Estimates, from a fitted model

Columns: ML-estimated highest phonon frequency [cm⁻¹]; ML-estimated formation enthalpy [eV/atom]; ML-estimated melting temperature [kelvin]
Y2Tl2Zn4Sb2O13: 740 -2.12 1500
Ag1 C2 Ca1: 1800 0.07 1300
Cl1 O6 Sr2 Tl1: 890 -1.65 1200
F6 K2 Mo1: 620 -2.92 930
La2Na0.49Cu0.51O4: 650 -3.04 1800
Cu1 O2 S1: 950 -0.92 640
O12 Se3 W1 Y2: 940 -2.10 1200
Ge2 K1 O6 Tl1: 840 -1.69 1300